Rough figures, taken from calculations and perturbed at random

## HfO2 (Pca21), 1NN complex of one Al atom in place of a host Hf atom with one Sr atom in place of a host Hf atom
approximate HSE06 results
remark: the host may rearrange around Al_Hf–Sr_Hf(+3); the host may rearrange around Al_Hf(+1); the host may rearrange around Sr_Hf(+2)
binding energy (Fermi level at the host's own trapped hole's level): 0.62 eV